the Si-terminated CoSi(111)–TiN(001) interface was studied in ML-r2SCAN+rVV10 (remark: this method failed a lab check), where its interface separation energy equals 2.27 J m-2.